Calculated results with some random noise added

According to approximate r2SCAN, migration of the Y(Hf)–v(Hf) pair in polar orthorhombic HfO2 (charge state -5) (remark: The r2SCAN search in the smaller supercell gave a path whose top lies 0.7 eV above this path's highest saddle in that same cell; The guest and the vacancy have formal charges of one sign, so they may repel, and be kept together only by the definition) has a ΔE_m ([0 0 1] direction) of 2.21 eV.